ML estimates for known or invented materials

| formula | space group | case | functional | remark | result |
|---|---|---|---|---|---|
| Mo3Ta7Sc20N30 | P-6m2 | - | ML-r2SCAN | without LO-TO splitting | highest phonon wavenumber at q = 0 (without LO–TO splitting) 701 cm-1 |
| Tb/c-BN(110) stack | - | - | ML-r²SCAN with HSE06 band edges | this method failed a lab check; 4f levels left out | electron Schottky barrier 2.93 eV |
| Cd4OS3 | Pmn2_1 | hydrogen interstitial | ML-DD-RSH-CAM | further charges may be stable | donor level (1+/0) above Ev 2.31 eV |
| BaPdCr2Ge2 | P63/mmc | - | ML-r²SCAN, quasi-harmonic to first order | - | αV/3 at 300 K (r2SCAN) 14.6 10⁻⁶/K |